Surrogate-model predictions

[surrogate r2SCAN+rVV10] tetragonal TiAl(101) with a cubic TmAu(111) overlayer: work of separation = 2.7 J/m^2